Values estimated by a neural network for materials that may not exist:

Crystal	Symmetry	Theory	Plasmonic figure of merit −ε′/ε″ at 633 nm
Y6Zn4In2Ni3Ag3	Pmma	ML-r²SCAN	0.24
Au₃MgRu₅Y₆Zn	Pm, monoclinic	ML-r²SCAN	0.15
Sr2Rh4AuGe3	P-4m2	ML-r²SCAN	0.24
Ag₄As₂Ru₃Sn	P4/mnc, tetragonal	ML-r²SCAN	0.07
P₂Pt₈Y	C2/m, monoclinic	ML-r²SCAN	0.16
Zr2IrAu	Amm2	ML-r²SCAN	0.05
Mg5Si	P-62m	ML-r²SCAN	0.92
AlIr₆Zn₅	Cmmm, orthorhombic	ML-r²SCAN	0.16
InIr₆Sc	Fm-3m, cubic	ML-r²SCAN	0.45
Ga₂Ni₂₁Rh₄RuY	I-4m2, tetragonal	ML-r²SCAN	0.38
Sr₃Zn	Cmcm, orthorhombic	ML-r²SCAN	1.35
Ge₄Rh₄Y₃	Immm, orthorhombic	ML-r²SCAN	0.10
NiRhInAl	Pmmm	ML-r²SCAN	0.19
AsCu₃Pt₁₂	P4/mmm, tetragonal	ML-r²SCAN	0.57
Al₃Pd₅	P1, triclinic	ML-r²SCAN	0.48
AgFeSc₆	P4/mmm, tetragonal	ML-r²SCAN	0.14
Ni₂OPd₂V	Pmmm, orthorhombic	ML-r²SCAN	0.14
AlCuIr2Si2	Imma	ML-r²SCAN	0.05
MoRh4Pt3	I4/mmm	ML-r²SCAN	0.67
ScAs2S2	R-3m	ML-r²SCAN	0.02
CoPtSm₂	P2₁/m, monoclinic	ML-r²SCAN	0.09
EuPd2Al3	P6/mmm	ML-r²SCAN	0.71
ordered HfIn₀.₅Ga₀.₅	P4/mmm, tetragonal	ML-r²SCAN	0.02
Au₈BiCu₂	C2/m, monoclinic	ML-r²SCAN	0.93
Pt₃Te₂	P6₃/mmc, hexagonal	ML-r²SCAN	0.32
CaGd₃N₄	Pm-3m, cubic	ML-r²SCAN	0.00
AlNi₄YZn₂	R-3m, rhombohedral	ML-r²SCAN	0.60
BaY2Al3	P4/mmm	ML-r²SCAN	0.08
Ni₇Sc	Fm-3m, cubic	ML-r²SCAN	0.38
Ba₂Bi₃	Pnna, orthorhombic	ML-r2SCAN+rVV10	0.01
CePN	C2/m	ML-r2SCAN+rVV10	0.03
AgPd₅Sb₈	F-43m, cubic	ML-r²SCAN	0.19